Surrogate-model predictions for real and hypothetical materials (not calculations):

We ran ML-DFT-r2SCAN on a NbS contact to Cd2SeTe(110) and found that its γ_int is 0.14 J/m2. We ran ML-DFT-r2SCAN on an YNi contact to AlGaAs2(001) and found that its γ_int is -1.13 J/m2. When a Rh3Se8 contact to ZnTe(001) is calculated with ML-DFT-r2SCAN, the γ_int is 0.60 J/m2. We ran ML-DFT-r2SCAN on Mg3La on CdTe(001) and found that its γ_int is -1.05 J/m2. We ran ML-DFT-r2SCAN on an IrSn2 contact to CdS(10-10) and found that its γ_int is 0.85 J/m2. We ran ML-DFT-r2SCAN on a La contact to InAs(001) and found that its γ_int is -3.88 J/m2. We ran ML-DFT-r2SCAN on a Ru2Si contact to Ge(001) and found that its γ_int is 0.80 J/m2. We ran ML-DFT-r2SCAN on a TaPt3 contact to 4H-SiC(000-1) and found that its γ_int is 1.34 J/m2. When a VN contact to AlN(10-10) is calculated with ML-DFT-r2SCAN, the γ_int is 1.88 J/m2. We ran ML-DFT-r2SCAN on Os on AlP(110) and found that its γ_int is 1.84 J/m2. We ran ML-DFT-r2SCAN on Zr2Ni on SiGe(001) and found that its γ_int is -0.74 J/m2. We ran ML-DFT-r2SCAN on IrO2 on CdS(10-10) and found that its γ_int is 0.26 J/m2. We ran ML-DFT-r2SCAN on a PdGa contact to Si(111), with interfacial As and found that its γ_int is 0.61 J/m2. We ran ML-DFT-r2SCAN on YIn on ZnO(0001) and found that its γ_int is -5.52 J/m2. We ran ML-DFT-r2SCAN on an Au3In contact to AlGaAs2(001) and found that its γ_int is 0.44 J/m2. When a Rh2P contact to β-Ga2O3(001) is calculated with ML-DFT-r2SCAN, the γ_int is 1.80 J/m2. When a LaH2 contact to CdSe(0001) is calculated with ML-DFT-r2SCAN, the γ_int is -1.86 J/m2. When a Ti3Au contact to Si(110), with interfacial F is calculated with ML-DFT-r2SCAN, the γ_int is -1.05 J/m2. We ran ML-DFT-r2SCAN on ZrVSi on InGaP2(110) and found that its γ_int is -0.04 J/m2. We ran ML-DFT-r2SCAN on a TiGa3 contact to GaSb(001) and found that its γ_int is 1.09 J/m2. When a Pt2Sn3 contact to Si(001), with interfacial Ga is calculated with ML-DFT-r2SCAN, the γ_int is 0.56 J/m2. We ran ML-DFT-r2SCAN on a CuS2 contact to Si(001), with interfacial F and found that its γ_int is -1.07 J/m2. We ran ML-DFT-r2SCAN on a Ta2AlC contact to InAlAs2(110) and found that its γ_int is 0.90 J/m2. We ran ML-DFT-r2SCAN on a HfIr3 contact to BP(001) and found that its γ_int is 1.39 J/m2.